Approximate values from a learned model for materials that may not exist:

Ga12PtCa2 [Amm2, #38] by ML-r²SCAN -> estimated energy gap 0.0 eV
TlBi7O16 [Fmm2, #42] by ML-PBE0 -> estimated energy gap 2.4 eV
Nb (110) in contact with LaGaO3 (120) by ML-r2SCAN+rVV10 with HSE06 band edges -> barrier height ΦBn 1.7 eV
amorphous Ti0.8Ta0.2O2.1 on monolayer WSe2 by ML-r2SCAN with hybrid band edges (remark: a learned potential made the glass; this method failed a lab check) -> electron barrier height -0.3 eV
amorphous Y62Hf28N10 at 2.388 g/cm³ by ML-r2SCAN+rVV10 (remark: a learned potential made the glass) -> elastic modulus 62 GPa
BaSbSe2S [P2_1/c, #14] by ML-r2SCAN+rVV10 -> bulk modulus 36 GPa
film of Ti2N on Ga2AsP (110) by ML-r²SCAN -> interfacial energy 1.0 J/m²
Ca3Sb [C2/m, #12], (001) surface plane by ML-r²SCAN -> WF 2.7 eV
CaSi2O5 [P4_2/ncm, #138], vacancy-mediated calcium self-diffusion, ion charge: 2, path: the easiest by ML-HSE06 on a learned potential's paths -> E_mig 2.7 eV
TlLiS2 [I-42d, #122], Ta_Li center by ML-r2SCAN+rVV10 with HSE06 band edges (remark: further charges may be stable) -> (0/1−) level relative to the valence band maximum 2.3 eV
Tc8Ir4Sr [P1, #1], (1-32) surface plane by ML-r²SCAN -> specific surface energy 2.3 J/m²
TaB2 on CdZnTe2(001) by ML-r²SCAN -> interfacial energy 1.3 J/m²
K3(CO3)F [R-3c], Cl on O's site by ML-HSE06 (remark: further charges may be stable) -> (1+/0) level relative to the valence band maximum 2.9 eV
K2CS2 [Cc, #9] by ML-r²SCAN (remark: without LO-TO splitting) -> highest Γ-point phonon frequency 1271 1/cm
two-layer FeI2 by ML-r2SCAN+rVV10 (remark: this method failed a lab check) -> work of separation W_sep 0.22 J/m²
CoZn3 [Cmcm, #63] by ML-r²SCAN (remark: without LO-TO splitting) -> highest Γ-point phonon frequency 245 1/cm